Output of a DFT surrogate for real and hypothetical materials.

Compound, Symmetry, Case, Functional, Remark, Result
Ag2Bi2ClIS3, "P-1, No. 2", at 300 kelvin, ML-r2SCAN, -, phonon thermal conductivity of the isotopically pure crystal 0.52 W/(m K)
CoH12IrY2, "P-1, No. 2", -, ML-r2SCAN, -, shear modulus G 39.3 GPa
ordered BaZr0.875Ti0.125O3, "P4mm, No. 99", "(110) surface plane, from the bulk band edges", ML-HSE06, -, ionization energy 6.69 eV
Ir2Nd5Pb, "I4/mcm, No. 140", -, ML-r2SCAN, 4f levels left out, estimated band gap Eg 0.00 eV
CaFe6Ge2O12, Pm, -, ML-r²SCAN+U, -, estimated band gap Eg 0.84 eV
ZnMnO3, R-3, -, ML-HSE06, -, E_form -1.68 eV/atom
β-In0.25Ga1.75O3/β-Al1.25Ga0.75O3 heterostructure grown on β-Ga2O3(001), -, -, an ML model of a dielectric-dependent hybrid + SOC, this method failed a lab check, ΔEv (β-In0.25Ga1.75O3 relative to β-Al1.25Ga0.75O3) 0.19 eV
Lu3Sr–a-SiO2 interface, -, -, ML-r2SCAN, a learned potential made the glass, unrelaxed W_sep 3.21 J/m^2